Estimates from a network trained on simulations for possibly hypothetical materials (not calculations).

C₈H₁₅NO₂ (space group P-1), 300 K | ML-DFT-r2SCAN | lattice contribution to thermal conductivity in the isotopically pure limit: 1.7 W m-1 K-1